Machine-learning estimates, not calculations

Ti2GaN(10-10) on top of OsSb2(010) | estimated r2SCAN+rVV10 (remark: this method failed a lab check: work of separation) | work per unit area to separate the interface into two free surfaces 1.62 J m-2
Si2N2O(110) on top of MgB9N(0001) | estimated r2SCAN+rVV10 | work per unit area to separate the interface into two free surfaces 2.29 J m-2
C2/c PrNbO4(22-1) on R-3m CdCl2(0001) | estimated r2SCAN+rVV10 | work per unit area to separate the interface into two free surfaces 0.44 J m-2
HfIr3(111) on top of LaZn(110) | estimated r2SCAN+rVV10 | work per unit area to separate the interface into two free surfaces 3.51 J m-2
P63/mmc VP(10-10) on I-42m Cu2CdSiTe4(001) | estimated r2SCAN+rVV10 (remark: this method failed a lab check: work of separation) | work per unit area to separate the interface into two free surfaces 0.75 J m-2
I4/mmm RbAgO(101) on P63mc ZnO(11-20) | estimated r2SCAN+rVV10 | work per unit area to separate the interface into two free surfaces 0.81 J m-2
Pm-3m Ni3Si(100) on R-3m NaTlO2(10-14) | estimated r2SCAN+rVV10 (remark: this method failed a lab check: work of separation) | work per unit area to separate the interface into two free surfaces 2.35 J m-2
V3Si(100) on top of LaZn(100) | estimated r2SCAN+rVV10 | work per unit area to separate the interface into two free surfaces 3.01 J m-2
TiAl(101) on V2C(111) (ζ-Fe2N structure) | estimated r2SCAN+rVV10 (remark: this method has passed no lab check, and failed one on pairs that react) | reversible work per unit area to separate the interface into two free surfaces 3.58 J m-2
Cu3Au(111) on top of YH2(111) | estimated r2SCAN+rVV10 | work per unit area to separate the interface into two free surfaces 1.98 J m-2
Pm-3m HfRu(110) on I-42d CuInS2(110) | estimated r2SCAN+rVV10 (remark: this method failed a lab check: work of separation) | work per unit area to separate the interface into two free surfaces 2.42 J m-2
P-3m1 Ba5Nb4O15(0001) on Pnnm FeSe2(001) | estimated r2SCAN+rVV10 | work per unit area to separate the interface into two free surfaces 0.53 J m-2
P63/mmc WB2(0001) on P4/mmm FePt(101) | estimated r2SCAN+rVV10 | work per unit area to separate the interface into two free surfaces 4.98 J m-2
Pd13Te3(100) on top of BaO(100) | estimated r2SCAN+rVV10 (remark: this method failed a lab check: work of separation) | work per unit area to separate the interface into two free surfaces 1.09 J m-2
NdPt2(110) on top of ThTe(110) | estimated r2SCAN+rVV10 | work per unit area to separate the interface into two free surfaces 2.91 J m-2
I41/amd Sn(110) on P63mc ZnO(0001)A | estimated r2SCAN+rVV10 (remark: this method failed a lab check: work of separation) | work per unit area to separate the interface into two free surfaces 1.81 J m-2